Output of a DFT surrogate for real and hypothetical materials

Calculations on GaAs/AlAs0.0625Sb0.9375 on GaSb(001) with ML-HSE06 + spin-orbit coupling (remark: this method failed a lab check) yield a CBO (AlAs0.0625Sb0.9375 relative to GaAs) of 1.20 eV.

With ML-HSE06 + spin-orbit coupling, we obtain for the junction between Cd0.75Mg0.25S and In0.5Ga0.5As, (001) orientation, at the in-plane lattice constant of CdSe (remark: this method failed a lab check) a CBO (In0.5Ga0.5As relative to Cd0.75Mg0.25S) of -0.46 eV.

With ML-HSE06 + spin-orbit coupling, we obtain for the junction between In0.5625Al0.4375Sb and InAs, (110) orientation, at the in-plane lattice constant of GaSb (remark: this method failed a lab check) a CBO (InAs relative to In0.5625Al0.4375Sb) of -1.18 eV.

Calculations on GaAs0.1875Sb0.8125/AlP on GaSb(001) with ML-HSE06 + spin-orbit coupling (remark: this method failed a lab check) yield a CBO (AlP relative to GaAs0.1875Sb0.8125) of -0.26 eV.

Calculations on the junction between Al0.6875Ga0.3125As and In0.375Ga0.625P, (110) orientation, at the in-plane lattice constant of GaAs with ML-HSE06 + spin-orbit coupling (remark: this method failed a lab check) yield a CBO (In0.375Ga0.625P relative to Al0.6875Ga0.3125As) of -0.08 eV.

Calculations on the junction between In0.75Ga0.25As and ZnSe, (001) orientation, at the in-plane lattice constant of In0.5625Al0.4375As with ML-HSE06 + spin-orbit coupling (remark: this method failed a lab check) yield a CBO (ZnSe relative to In0.75Ga0.25As) of 0.70 eV.

With ML-HSE06 + spin-orbit coupling, we obtain for the junction between Al0.6875Ga0.3125N and In0.1875Al0.375Ga0.4375N, (0001) orientation, at the in-plane lattice constant of AlN (remark: this method failed a lab check) a CBO (In0.1875Al0.375Ga0.4375N relative to Al0.6875Ga0.3125N) of -1.06 eV.

With ML-HSE06 + spin-orbit coupling, we obtain for the junction between In0.5Al0.5As0.875P0.125 and Ge0.90625Sn0.09375, (110) orientation, at the in-plane lattice constant of AlAs0.9375Sb0.0625 (remark: this method failed a lab check) a CBO (Ge0.90625Sn0.09375 relative to In0.5Al0.5As0.875P0.125) of -0.28 eV.

Calculations on the junction between Ge and Si0.40625Ge0.59375, (001) orientation, at the in-plane lattice constant of GaP with ML-HSE06 + spin-orbit coupling (remark: this method failed a lab check) yield a CBO (Si0.40625Ge0.59375 relative to Ge) of -0.16 eV.

Calculations on the junction between InAs and In0.6875Al0.3125As0.4375P0.5625, (001) orientation, at the in-plane lattice constant of GaAs with ML-HSE06 + spin-orbit coupling (remark: this method failed a lab check) yield a CBO (In0.6875Al0.3125As0.4375P0.5625 relative to InAs) of 0.72 eV.

Calculations on the junction between In0.8125Ga0.1875As and In0.375Al0.625P, (001) orientation, at the in-plane lattice constant of GaAs with ML-HSE06 + spin-orbit coupling (remark: this method failed a lab check) yield a CBO (In0.375Al0.625P relative to In0.8125Ga0.1875As) of 0.63 eV.

Calculations on the junction between In0.75Al0.25P and Al0.0625Ga0.9375As, (001) orientation, at the in-plane lattice constant of InP with ML-HSE06 + spin-orbit coupling (remark: this method failed a lab check) yield a CBO (Al0.0625Ga0.9375As relative to In0.75Al0.25P) of -0.37 eV.

Calculations on the junction between In0.875Ga0.125As and MgS0.3125Se0.6875, (001) orientation, at the in-plane lattice constant of AlP0.75Sb0.25 with ML-HSE06 + spin-orbit coupling (remark: this method failed a lab check) yield a CBO (MgS0.3125Se0.6875 relative to In0.875Ga0.125As) of 1.04 eV.

Calculations on the junction between InAs and In0.1875Al0.8125As0.6875Sb0.3125, (001) orientation, at the in-plane lattice constant of GaAs with ML-HSE06 + spin-orbit coupling (remark: this method failed a lab check) yield a CBO (In0.1875Al0.8125As0.6875Sb0.3125 relative to InAs) of 0.76 eV.

With ML-HSE06 + spin-orbit coupling, we obtain for Zn0.875Mg0.125Se0.625Te0.375/ZnS0.625Se0.1875Te0.1875 on Ge(110) (remark: this method failed a lab check) a CBO (ZnS0.625Se0.1875Te0.1875 relative to Zn0.875Mg0.125Se0.625Te0.375) of -0.21 eV.

With ML-HSE06 + spin-orbit coupling, we obtain for the junction between GaP and AlAs0.8125P0.1875, (001) orientation, at the in-plane lattice constant of Al0.8125Ga0.1875P (remark: this method failed a lab check) a CBO (AlAs0.8125P0.1875 relative to GaP) of -0.50 eV.

Calculations on the junction between In0.3125Ga0.6875As and In0.8125Al0.0625Ga0.125P, (001) orientation, at the in-plane lattice constant of In0.75Al0.25As with ML-HSE06 + spin-orbit coupling (remark: this method failed a lab check) yield a CBO (In0.8125Al0.0625Ga0.125P relative to In0.3125Ga0.6875As) of 0.43 eV.

With ML-HSE06 + spin-orbit coupling, we obtain for AlAs0.125Sb0.875/Al0.4375Ga0.5625As0.0625Sb0.9375 on GaSb(001) (remark: this method failed a lab check) a CBO (Al0.4375Ga0.5625As0.0625Sb0.9375 relative to AlAs0.125Sb0.875) of -0.08 eV.

With ML-HSE06 + spin-orbit coupling, we obtain for the junction between Al0.5625Ga0.4375Sb and InAs0.6875P0.3125, (001) orientation, at the in-plane lattice constant of InAs (remark: this method failed a lab check) a CBO (InAs0.6875P0.3125 relative to Al0.5625Ga0.4375Sb) of -1.19 eV.

With ML-HSE06 + spin-orbit coupling, we obtain for the junction between GaAs and Al0.6875Ga0.3125As, (001) orientation, at the in-plane lattice constant of In0.3125Al0.6875P (remark: this method failed a lab check) a CBO (Al0.6875Ga0.3125As relative to GaAs) of 0.11 eV.

Calculations on Si0.21875Ge0.78125/AlAs on Ge(110) with ML-HSE06 + spin-orbit coupling (remark: this method failed a lab check) yield a CBO (AlAs relative to Si0.21875Ge0.78125) of 0.02 eV.

With ML-HSE06 + spin-orbit coupling, we obtain for the junction between Hg0.5625Zn0.4375S0.9375Te0.0625 and Zn0.9375Mg0.0625Se, (110) orientation, at the in-plane lattice constant of Ge (remark: this method failed a lab check) a CBO (Zn0.9375Mg0.0625Se relative to Hg0.5625Zn0.4375S0.9375Te0.0625) of 1.09 eV.

Calculations on the junction between In0.6875Ga0.3125Sb and In0.3125Al0.25Ga0.4375Sb, (001) orientation, at the in-plane lattice constant of In0.0625Ga0.9375Sb with ML-HSE06 + spin-orbit coupling (remark: this method failed a lab check) yield a CBO (In0.3125Al0.25Ga0.4375Sb relative to In0.6875Ga0.3125Sb) of 0.34 eV.

With ML-HSE06 + spin-orbit coupling, we obtain for the junction between Si0.09375Ge0.90625 and Al0.5Ga0.5As, (001) orientation, at the in-plane lattice constant of In0.125Ga0.875As (remark: this method failed a lab check) a CBO (Al0.5Ga0.5As relative to Si0.09375Ge0.90625) of 0.34 eV.